Estimates, from a fitted model

# ML-estimated volume per atom [Å³]; ML-estimated bulk modulus [GPa]
GaH$_{3}$OI$_{4}$: 28 8.9
Sr$_{5}$Se$_{3}$H: 28 42.7
Ni1 O5 Sr1 Tm2: 12.6 146
LiCaHSO5: 10.9 55
Ba3La6Y2S15: 26 63
Ru$_{2}$TbBrO$_{4}$ (space group P4/mmm, no. 123): 14.5 97
RbHS$_{2}$O$_{6}$Cl$_{2}$: 17.9 12.2
GdB$_{2}$Ir$_{3}$: 13.4 249